Neural-network predictions for known or invented materials

film of CuAu(101) on molybdenum disilicide-type MoSi₂(101) / ML-r2SCAN+rVV10 (remark: this method failed a lab check) / work of separation: 2.87 J/m²